However they are worded, all statements below give machine-learned estimates of the named method's results, not calculations or measurements. Some random noise has been added.

For reference, the estimated HSE06 binding energy (separated minus paired, all defects neutral) for a defect pair in quartz-type GeO2 with a single Zr interstitial next to a single Sb atom replacing Ge is 2.02 eV.
According to estimated HSE06, the defect-pair binding energy (all species neutral, positive for attraction) for the Bi_O substitutional defect and Bi on the Sn sublattice on neighbouring sites in litharge-type SnO equals 1.1 eV.
With exchange and correlation described by estimated r2SCAN, the interface segregation energy for one Zn atom in an interstitial position placed at the NiGe-on-Ge(111) interface (remark: an idealized interface) is about -2.26 eV.
For W(110) on B-type pentoxide-type Nb2O5(111) with a sheet density of 1.4e15 N atoms per cm² trapped beneath the film (remark: not checked against measurements), the relaxed separation energy per unit area at the estimated r2SCAN level of theory is 0.2 J/m².
